Surrogate-model predictions

Task: estimate the estimated r2SCAN+rVV10 result for the orthorhombic CuTe (001)/hexagonal Ti$_{2}$GaC (0001) interface.
Answer: ideal work of separation (W$_{sep}$) 2.48 J m-2

Q: What does estimated r2SCAN+rVV10 give for I4/mmm Gd2BiO2(001) on I4/mmm TiGa3(001)?
A: The ideal work of separation (W$_{sep}$) is 2.51 J m-2.